Calculated results with some random noise added

{"compound": "orthorhombic hafnium dioxide (HfO2)", "space_group": "Pca21, orthorhombic", "system": "Si-Al pair (Si_Hf–Al_Hf)", "method": "approximate HSE06", "remark": "the host may rearrange around Al_Hf–Si_Hf(+1)", "charge-state transition level (+1/0) referenced to the VBM [eV]": 0.65}
{"compound": "α-aluminium oxide", "space_group": "R-3c, rhombohedral", "system": "O self-interstitial (O_i)", "method": "approximate HSE06", "charge-state transition level (0/−2) referenced to the VBM [eV]": 4.08}